Machine-learning estimates, not calculations

Within estimated r2SCAN+rVV10, the Ir₃Si(001) [I4/mcm]/Nb₃Sn(100) [Pm3̄n] interface is found to have a work of separation of 5.35 J/m². Within estimated r2SCAN+rVV10, the Ta₂AlC(0001) [P6₃/mmc]/CaI₂(0001) [P3̄m1] interface (remark: this method failed a lab check: work of separation) is found to have a work of separation of 0.43 J/m². the GaN(111)A [F4̄3m]/WS₂(0001) [P6₃/mmc] interface was studied in estimated r2SCAN+rVV10, where its work of separation equals 0.59 J/m². Pbcn W2C(101) on Cmcm CaAg(010) was studied in estimated r2SCAN+rVV10, where its work of separation equals 2.66 J/m².